Learned estimates of DFT results for possibly hypothetical materials (not calculations).

| Compound | Functional | Remark | Conduction band discontinuity (Y$_{0.9}$Nb$_{0.1}$O$_{1.6}$ relative to 4H-SiC) [eV] |
|---|---|---|---|
| 4H-SiC channel with an a-Y$_{0.9}$Nb$_{0.1}$O$_{1.6}$ dielectric | ML-r²SCAN with hybrid band edges | a learned potential made the glass; this method failed a lab check | -0.11 |